Estimates for ideal, clean interfaces

| formula | theory | remark | result |
|---|---|---|---|
| ThCl4 (101) on top of LiF (100) | ML-estimated r²SCAN+rVV10 | - | ideal work of separation (W_sep) 0.22 J/m² |
| V(110) on Ta-ended TaN(10−11) (tungsten carbide structure) | ML-estimated r²SCAN+rVV10 | this method has passed no lab check, and failed one on pairs that react | separation work 4.71 J/m² |
| CdCl2 (0001) on top of SrZnF4 (112) | ML-estimated r²SCAN+rVV10 | - | ideal work of separation (W_sep) 0.36 J/m² |
| Pm-3m Pd3Sn(100) on Pm-3m SrHg(110) | ML-estimated r²SCAN+rVV10 | - | ideal work of separation (W_sep) 2.7 J/m² |